{"compound": "InAs(110)–VH₂ interface", "method": "ML-r²SCAN with HSE06 band edges", "remark": "this method failed a lab check", "electron barrier [eV]": -0.58}